{"compound": "amorphous Hf69Co31 oxide", "method": "ML-r²SCAN+rVV10", "remark": "a learned potential made the glass", "elastic modulus [GPa]": 138}
{"compound": "amorphous Nb20Te47Se33", "method": "ML-r²SCAN with HSE06's shift", "remark": "a learned potential made the glass; this method failed a lab check", "estimated Tauc band gap [eV]": 0.96}
{"compound": "triclinic C17H17ClN2O3", "space_group": "#2", "method": "ML-HSE", "electronic contribution to the dielectric constant": 2.90}
{"compound": "monoclinic LiVO2", "space_group": "#12", "method": "ML-HSE", "electronic contribution to the dielectric constant": 4.43}
{"compound": "chalcopyrite CuAlTe2", "system": "vacant aluminum site", "method": "ML-r²SCAN with HSE06 band edges", "remark": "further charges may be stable", "acceptor ionization energy (-/0) [eV]": 0.22}
{"compound": "PdBi2/c-BN(110) Schottky junction", "method": "ML-r²SCAN", "γ_int [J m⁻²]": 3.63}
{"compound": "crystalline MoScC2 gate electrode on ZrO2", "method": "ML-r²SCAN", "remark": "a learned potential made the glass; this method failed a lab check", "metal gate effective work function [eV]": 4.02}
{"compound": "cubic Ba2PaMnV3O10", "space_group": "#225", "method": "ML-HSE", "estimated VBM–CBM gap [eV]": 1.88}
{"compound": "rhombohedral Ba2CaTeO6", "space_group": "#166", "method": "ML-r²SCAN", "CBM effective mass [m_e]": 0.56}
{"compound": "monoclinic KRuH2Cl8", "space_group": "#12", "method": "ML-r²SCAN+rVV10", "mh* [m_e]": 2.79}
{"compound": "monoclinic Ca3Ni2In3", "space_group": "#12", "method": "ML-r²SCAN", "bulk elastic modulus [GPa]": 48.9}
{"compound": "orthorhombic Cr5Sn10O18", "space_group": "#70", "method": "ML-r²SCAN+U", "G-modulus [GPa]": 29.4}
{"compound": "Pb3Ga gate electrode on ZrO2", "method": "ML-r²SCAN", "remark": "a learned potential made the glass; this method failed a lab check", "metal gate effective work function [eV]": 4.09}
{"compound": "trigonal MnCo2Ge2", "space_group": "#164", "method": "ML-r²SCAN", "Drude plasma frequency [eV]": 4.12}
{"compound": "Ca3Al6Sn2O16", "space_group": "P1", "system": "(010) surface", "method": "ML-r²SCAN", "surface energy γ [J m⁻²]": 1.43}
{"compound": "orthorhombic Mg5Au3CN3", "space_group": "#69", "system": "interstitial gold diffusion, path: the easiest", "method": "ML-r²SCAN on a learned potential's paths", "Em [eV]": 0.44}
{"compound": "(321)-oriented tetragonal Mg5In4Ga4S17 surface", "space_group": "#82", "method": "ML-r²SCAN+rVV10", "surface energy γ [J m⁻²]": 0.76}
{"compound": "orthorhombic Cu9In", "space_group": "#47", "method": "ML-r²SCAN", "bulk elastic modulus [GPa]": 146}
{"compound": "monoclinic CaC4O4", "space_group": "#11", "method": "ML-r²SCAN", "bulk elastic modulus [GPa]": 60}
{"compound": "MgGeAs2(101) with an Ag(100) overlayer", "method": "ML-r²SCAN+rVV10", "remark": "this method failed a lab check", "interfacial work of separation [J m⁻²]": 1.20}
{"compound": "(11-20)-oriented hexagonal V8In2C3SeS2 surface", "space_group": "#187", "method": "ML-r²SCAN", "work function Φ [eV]": 3.79}
{"compound": "amorphous Si80Ti14Zr6 oxide", "method": "ML-r²SCAN", "remark": "a learned potential made the glass", "DC dielectric constant": 5.08}
{"compound": "BaCeIn3SiTe10", "space_group": "R3m", "method": "ML-r²SCAN+rVV10", "bulk elastic modulus [GPa]": 27.1}
{"compound": "AlGaAs (Al content 12.5%)/InGaAs (In content 87.5%) on a (001) GaAs substrate", "method": "ML-HSE06 + spin-orbit coupling", "remark": "this method failed a lab check", "barrier height for holes going from the first layer to the second layer [eV]": -0.37}
{"compound": "monoclinic CuAu8In2", "space_group": "#12", "method": "ML-r²SCAN", "Drude plasma frequency [eV]": 6.81}
{"compound": "SrSn2W4Sb", "space_group": "Cmcm", "method": "ML-r²SCAN", "estimated VBM–CBM gap [eV]": 0.00}
{"compound": "KScCr3Ag3S8", "space_group": "P-3m1", "system": "(10-11) surface", "method": "ML-r²SCAN", "surface energy γ [J m⁻²]": 0.58}
{"compound": "LaGe/β-Ga2O3(-201) Schottky junction", "method": "ML-r²SCAN with HSE06 band edges", "remark": "this method failed a lab check", "barrier height ΦBn [eV]": -0.26}
{"compound": "(010)-oriented monoclinic Sr5Pa2In6Se12S2 surface", "space_group": "#7", "system": "from the bulk band edges", "method": "ML-HSE", "valence band maximum below the vacuum level [eV]": 4.28}
{"compound": "amorphous Si27K12.7O60.3", "method": "ML-r²SCAN+rVV10", "remark": "a learned potential made the glass", "formation energy per atom (E_form) [eV/atom]": -2.84}
{"compound": "rhombohedral BeAlGa4SiWN9", "space_group": "#148", "method": "ML-r²SCAN+rVV10", "formation energy per atom [eV/atom]": -0.81}
{"compound": "two-layer TcCl3", "method": "ML-r²SCAN+rVV10", "remark": "this method failed a lab check", "work of adhesion [J m⁻²]": 0.226}